Estimated by a model fitted to DFT

compound  method  remark  work of separation [J/m²]
cubic terbium nitride (100) on top of tetragonal barium peroxide (001)  ML-estimated r²SCAN+rVV10  -  1.2
cubic ScPt3(100) on top of cubic TiTc(100)  ML-estimated r²SCAN+rVV10  -  4.6
La(001) on Ti-ended Ti2AlC(0001) (211 MAX structure)  ML-estimated r²SCAN+rVV10  this method has passed no lab check, and failed one on pairs that react  2.5
monoclinic niobium diarsenide (20-1) on top of hexagonal hafnium(0001)  ML-estimated r²SCAN+rVV10  -  4.1
orthorhombic silver(III) oxide (010) on top of indium monoselenide (0001) [P6_3/mmc]  ML-estimated r²SCAN+rVV10  -  0.6
Pm-3m FeCo(110) on Pm-3m Ti3AlN(100)  ML-estimated r²SCAN+rVV10  -  4
monoclinic strontium pyroborate (001) on top of monoclinic HgCdO2(11-1)  ML-estimated r²SCAN+rVV10  -  0.8
cubic aluminum(100) on top of tetragonal thallium indium diselenide (100)  ML-estimated r²SCAN+rVV10  this method failed a lab check: work of separation  0.4
orthorhombic LiC(101) on top of orthorhombic silicon triboride (110)  ML-estimated r²SCAN+rVV10  -  2.2
monoclinic Ta2Se3(10-1) on top of hafnium oxide (001) [Pbca]  ML-estimated r²SCAN+rVV10  this method failed a lab check: work of separation  0.4
hexagonal zirconium diboride (11-20) on top of cubic PdCu3(100)  ML-estimated r²SCAN+rVV10  -  4.1
cubic TbHg(110) on top of tetragonal barium tungstate (101)  ML-estimated r²SCAN+rVV10  this method failed a lab check: work of separation  0.9
P-3m1 AgScSe2(10-12) on Pnma BaSi2O5(100)  ML-estimated r²SCAN+rVV10  -  0.6
P63/mmc Ru(10-10) on Cmcm NiB(111)  ML-estimated r²SCAN+rVV10  -  4.6
tetragonal Nb3B2(110) on top of tetragonal lead tetrafluoride (001)  ML-estimated r²SCAN+rVV10  this method failed a lab check: work of separation  6.5
tetragonal molybdenum dioxide (001) on top of cubic yttrium dititanate (100)  ML-estimated r²SCAN+rVV10  this method failed a lab check: work of separation  2
orthorhombic ruthenium diphosphide (010) on top of silica(101) [P4_12_12]  ML-estimated r²SCAN+rVV10  -  1.7
cubic palladium(110) on top of orthorhombic calcium zirconate (100)  ML-estimated r²SCAN+rVV10  this method failed a lab check: work of separation  1.6
orthorhombic Cu2CdSiS4(010) on top of hexagonal lithium nitride (11-20)  ML-estimated r²SCAN+rVV10  -  1.6
hexagonal ruthenium(0001) on top of cubic indium monotelluride (100)  ML-estimated r²SCAN+rVV10  -  2.2
orthorhombic zirconium monogermanide (010) on top of cubic LaNi2(110)  ML-estimated r²SCAN+rVV10  -  2.9
brookite-structured titanium dioxide (001) covered by cerium(111)  ML-estimated r²SCAN+rVV10  this method failed a lab check: a work of adhesion's change between two substrates  2.3
Li(110) on MgB2(10−11) (aluminium diboride structure)  ML-estimated r²SCAN+rVV10  this method has passed no lab check, and failed one on pairs that react  1.8
P42/mnm ZnF2(100) on P4/nmm BaHCl(001)  ML-estimated r²SCAN+rVV10  -  0.4
Pm-3m YbHg(110) on C2/c LiTa3O8(110)  ML-estimated r²SCAN+rVV10  this method failed a lab check: work of separation  1.8
hexagonal Pm(0001) on top of cubic lead fluoride (111)  ML-estimated r²SCAN+rVV10  this method failed a lab check: work of separation  2.1
P-3m1 Sc2C(01-11) on Ccce AuSn4(010)  ML-estimated r²SCAN+rVV10  -  1.8
monoclinic Sr2Ru3O10(10-1) on top of orthorhombic IrGe(001)  ML-estimated r²SCAN+rVV10  -  2
rhombohedral Bi4Te3(10-14) on top of cubic carbon(111)  ML-estimated r²SCAN+rVV10  -  2.2
rhombohedral nickel carbide (10-14) on top of cubic TiIr3(110)  ML-estimated r²SCAN+rVV10  -  5
cubic rubidium chloride (100) on top of tetragonal barium tungstate (001)  ML-estimated r²SCAN+rVV10  -  0.3
cubic HoHg(100) on top of monoclinic lanthanum disilicate (011)  ML-estimated r²SCAN+rVV10  this method failed a lab check: work of separation  2.1